| crystal | method | remark | static dielectric constant |
|---|---|---|---|
| amorphous Ga55Hf45 oxynitride with 7% N | ML-r2SCAN | a learned potential made the glass | 15 |